Surrogate-model predictions (not first-principles results).

ML-r2SCAN run on Co2NiSi2 in P4/mbm, tetragonal finished: intraband plasma frequency = 3.65 eV